crystal & symmetry & method & resistivity at 300 K [μΩ cm] \\
\hline
ZnIrRhZr & F-43m & ML-r2SCAN meta-GGA & 10.0 \\
Sr3OsO6 & P-1 & ML-r2SCAN meta-GGA & 140 \\
Co$_{3}$Al$_{9}$La$_{3}$Sr$_{2}$Ge$_{3}$ & I4mm & ML-r2SCAN meta-GGA & 55 \\
YRh & P63/mmc & ML-r2SCAN meta-GGA & 18.9 \\
ScPtSe & P2$_{1}$3 & ML-PBEsol + spin-orbit coupling & 110 \\
Mn$_{2}$CoS$_{4}$ & Imma & ML-r2SCAN meta-GGA & 71 \\
PbPdBa$_{2}$ & P2$_{1}$/m & ML-r2SCAN meta-GGA & 111 \\
Co$_{6}$ScAs$_{4}$ & P-6m2 & ML-r2SCAN meta-GGA & 76 \\
La6Mn2Nb2C6N5 & C2/m & ML-r2SCAN meta-GGA & 113 \\
ZnRu$_{3}$Y$_{4}$ & P4/mmm & ML-r2SCAN meta-GGA & 12.5 \\
Lu3GeSe2 & Immm & ML-r2SCAN meta-GGA & 19.6 \\
GaFeRu$_{2}$ & Fm-3m & ML-DFT (PBEsol) & 29.8 \\